Machine-learning estimates, not calculations

1. C in Fd-3m, Cu_i defect with a single Cu interstitial as its nearest neighbour: estimated HSE06 association energy for Cu_i(-1) + Cu_i(0) → Cu_i–Cu_i(-1) 1.54 eV